formula; space group; case; theory; surface energy γ [J m-2]
Y2BS3N; P3m1; (01-11) surface; ML-r2SCAN; 0.53
silver magnesium tungsten oxide (Ag4MgWO6); Fdd2; (011) face; ML-r2SCAN+rVV10; 0.85
CsGdRu4Si4; P4/mmm; (101) surface; ML-r2SCAN; 1.55
AgYS2; Pnma; (100) surface; ML-r2SCAN+rVV10; 0.70